According to an ML model of the study of a defect (r2SCAN+rVV10, against HSE06's band edges, with one trapped carrier's self-interaction removed), Na_i in BaAgTeCl [P4/nmm] (remark: further charges may be stable) has a defect formation energy at mid-gap under the most favorable growth conditions of 1.60 eV.
According to ML-r2SCAN with HSE06 band edges, Br_S in PdS (palladium sulfide) [P42/m] (in the growth that favours it most) (remark: further charges may be stable) has a formation energy with the Fermi level at midgap of 0.59 eV.
At the ML model of the study of a defect (r2SCAN, against HSE06's band edges) level, Te_i in GaN (gallium nitride) [P63mc] (remark: further charges may be stable) shows a defect formation energy at mid-gap under the most favorable growth conditions of 8.65 eV.
According to ML-r2SCAN with HSE06 band edges, V_B in B2CuO4 [P2/m] (in the growth that favours it most) (remark: further charges may be stable) has a formation energy with the Fermi level at midgap of 3.88 eV.
At the ML model of the study of a defect (r2SCAN, against HSE06's band edges, with one trapped carrier's self-interaction removed) level, Tb on Sr's site in Sr6N3H2Br [P-3m1] (remark: further charges may be stable) shows a defect formation energy at mid-gap under the most favorable growth conditions of 0.12 eV.
According to ML-r2SCAN with HSE06 band edges, Na_Bi in Bi2Ge3O9 [P63/m] (in the growth that favours it most) (remark: further charges may be stable) has a formation energy with the Fermi level at midgap of 1.46 eV.
According to ML-r2SCAN with HSE06 band edges, N on O's site in BaTi5O11 [P21/c] (in the growth that favours it most) (remark: further charges may be stable) has a formation energy with the Fermi level at midgap of 2.13 eV.
At the ML-r2SCAN with HSE06 band edges level, Al_Ti in Ba4Ti3O10 (barium titanium oxide) [Fmm2] (in the growth that favours it most) (remark: further charges may be stable) shows a formation energy with the Fermi level at midgap of 0.25 eV.
At the ML model of the study of a defect (r2SCAN+rVV10, against HSE06's band edges, with one trapped carrier's self-interaction removed) level, Bi_Si in SiTeS [P21/c] (remark: further charges may be stable) shows a defect formation energy at mid-gap under the most favorable growth conditions of 1.66 eV.
At the ML model of the study of a defect (r2SCAN+rVV10, against HSE06's band edges) level, S_P in Mg3P2 (magnesium phosphide) [P-3m1] (remark: further charges may be stable) shows a defect formation energy at mid-gap under the most favorable growth conditions of 0.03 eV.
According to an ML model of the study of a defect (r2SCAN, against HSE06's band edges), Sb_i in MgTe (magnesium telluride) [F-43m] (remark: further charges may be stable) has a defect formation energy at mid-gap under the most favorable growth conditions of 2.82 eV.
At the ML-r2SCAN with HSE06 band edges level, V_Zn in Ba3ZnTa2O9 (barium zinc tantalum oxide) [P-3m1] (in the growth that favours it most) (remark: further charges may be stable) shows a formation energy with the Fermi level at midgap of 0.46 eV.
According to an ML model of the study of a defect (r2SCAN+rVV10, against HSE06's band edges), H_i in ScZrRh2SbTe [P-4m2] (remark: further charges may be stable) has a defect formation energy at mid-gap under the most favorable growth conditions of 1.74 eV.
At the ML-r2SCAN with HSE06 band edges level, C_Se in Ca5SeS4 [C2/m] (in the growth that favours it most) (remark: further charges may be stable) shows a formation energy with the Fermi level at midgap of 2.65 eV.
According to ML-r2SCAN with HSE06 band edges, Al on Zr's site in Ba3Zr2O7 [I4/mmm] (in the growth that favours it most) (remark: further charges may be stable) has a formation energy with the Fermi level at midgap of 0.30 eV.
At the ML-r2SCAN with HSE06 band edges level, interstitial Ga in GaNbO4 [Pbcn] (in the growth that favours it most) (remark: further charges may be stable) shows a formation energy with the Fermi level at midgap of -1.54 eV.
According to ML-r2SCAN with HSE06 band edges, Y_Lu in Y7Lu7HfTl2O31 [P21/m] (in the growth that favours it most) (remark: further charges may be stable) has a formation energy with the Fermi level at midgap of -0.17 eV.
According to ML-r2SCAN with HSE06 band edges, V_In in CaIn2Se2 (calcium indium selenide) [P63/mmc] (in the growth that favours it most) (remark: further charges may be stable) has a formation energy with the Fermi level at midgap of -0.20 eV.
According to ML-r2SCAN with HSE06 band edges, As_Zn in Zn6As4Se9 [P1] (in the growth that favours it most) (remark: further charges may be stable) has a formation energy with the Fermi level at midgap of 1.35 eV.
At the ML-r2SCAN with HSE06 band edges level, Nb on As's site in FeSi4As4 [P1] (in the growth that favours it most) (remark: further charges may be stable) shows a formation energy with the Fermi level at midgap of 3.78 eV.
According to ML-r2SCAN with HSE06 band edges, As_Si in ZnSiAs2 [I-42d] (in the growth that favours it most) (remark: further charges may be stable) has a formation energy with the Fermi level at midgap of 0.92 eV.
According to ML-r2SCAN with HSE06 band edges, In_Cd in Na6CdCl8 (sodium cadmium chloride) [Fm-3m] (in the growth that favours it most) (remark: further charges may be stable) has a formation energy with the Fermi level at midgap of -0.21 eV.
At the ML-r2SCAN with HSE06 band edges level, Cu_Zn in ZnBe2Se3 (zinc beryllium selenide) [Cc] (in the growth that favours it most) (remark: further charges may be stable) shows a formation energy with the Fermi level at midgap of -0.25 eV.
According to ML-r2SCAN with HSE06 band edges, a vanadium-on-Na antisite in NaVS2F2 [P21] (in the growth that favours it most) (remark: further charges may be stable) has a formation energy with the Fermi level at midgap of 0.94 eV.
At the ML model of the study of a defect (r2SCAN, against HSE06's band edges) level, Cl_i in Sr2OsO5 (strontium osmium oxide) [Pnma] (remark: further charges may be stable) shows a defect formation energy at mid-gap under the most favorable growth conditions of 3.08 eV.
At the ML-r2SCAN with HSE06 band edges level, Ni_Nb in CsMgNbO4 (cesium magnesium niobium oxide) [F-43m] (in the growth that favours it most) (remark: further charges may be stable) shows a formation energy with the Fermi level at midgap of 2.55 eV.
According to an ML model of the study of a defect (r2SCAN, against HSE06's band edges, with one trapped carrier's self-interaction removed), vanadium on the Mg site in LiMg3AlTe5 (lithium magnesium aluminum telluride) [C222] (remark: further charges may be stable) has a defect formation energy at mid-gap under the most favorable growth conditions of 1.18 eV.
According to an ML model of the study of a defect (r2SCAN, against HSE06's band edges), Pd_Zr in polar orthorhombic ZrO2 (remark: further charges may be stable) has a defect formation energy at mid-gap under the most favorable growth conditions of 1.40 eV.
According to ML-r2SCAN+rVV10 with HSE06 band edges, V_Se in Mg3OSe2 [Cc] (in the growth that favours it most) (remark: further charges may be stable) has a formation energy with the Fermi level at midgap of 0.97 eV.
According to ML-r2SCAN with HSE06 band edges, Eu_Sr in Sr2SiO4 [P21/c] (in the growth that favours it most) (remark: further charges may be stable) has a formation energy with the Fermi level at midgap of -0.10 eV.
At the ML-r2SCAN with HSE06 band edges level, Y_Na in Na3BP2 [P21/c] (in the growth that favours it most) (remark: further charges may be stable) shows a formation energy with the Fermi level at midgap of 2.52 eV.
At the ML-r2SCAN with HSE06 band edges level, Si on Ga's site in Cu3GaAl2Se6 [C2] (in the growth that favours it most) (remark: further charges may be stable) shows a formation energy with the Fermi level at midgap of 0.74 eV.